Wherever a method is named below, the value is a machine-learned estimate of what it would give, not a calculation or measurement. Some random noise has been added.

For ZrO2(100) (polar orthorhombic hafnia structure) covered first with O at an areal density of 11.7 nm^-2 and then with Nb(110) (remark: this method failed a lab check: a work of adhesion's change between two substrates), the relaxed film-substrate work of separation at the ML-estimated r2SCAN+rVV10 level of theory is about 1.5 J/m2.
We consider Ag(001) on ZrO2(-111) (baddeleyite structure) with 3.4 atoms/nm² of S where the two meet (remark: this method failed a lab check: a work of adhesion's change between two substrates), for which the ML-estimated r2SCAN+rVV10 separation energy per unit area (after relaxation, impurity kept on the side that minimizes the energy) is about 0.7 J/m2.
With exchange and correlation described by ML-estimated r2SCAN+rVV10, the work of separation (relaxed separated slabs minus the joined interface, per unit area, with the impurity on its preferred side) for the In(101)/C-ended W2C(110) (ζ-Fe2N structure) stack with O impurities at 2.5e14 cm⁻² between the layers (remark: this method has passed no lab check, and failed one on pairs that react) is 1.6 J/m².
What does ML-estimated r2SCAN+rVV10 give for the separation energy per unit area (after relaxation, impurity kept on the side that minimizes the energy) of Os(0001) in contact with Ni2Si(210) (Co2Si structure) across an interface containing 10.5 atoms/nm² of O (remark: this method has passed no lab check, and failed one on pairs that react)? 1.3 J/m².
This section concerns the Ir(001)-on-rock salt-type TiN(001) interface carrying 7.5 atoms of Al per square nanometre (remark: this method has passed no lab check, and failed one on pairs that react), whose relaxed interfacial work of separation in ML-estimated r2SCAN+rVV10 is 2.5 J/m².
Modelling a layer of Sb(0001) on a substrate of A-type sesquioxide-type La2O3(0001) with C at an areal density of 5.8 nm^-2 sandwiched between them (remark: this method failed a lab check: a work of adhesion's change between two substrates) with ML-estimated r2SCAN+rVV10, one finds that the relaxed work of adhesion is about 0.3 J/m².
When TiAl(101) bonded to Hf-ended orthorhombic perovskite-type SrHfO3(010) with an amount of Ti equivalent to 0.57 ML in between (remark: not checked against measurements) is treated with ML-estimated r2SCAN, the relaxed separation energy per unit area is 1.4 J/m².
